Machine-learning estimates for real and hypothetical materials

Nb3NiPd2Zn3 [P-62m] | ML-r2SCAN | volume 14.8 Å3/atom
Y3Sc2Ge2Ir12 [No. 136] | ML-r2SCAN | reflectance dip wavelength 610 nm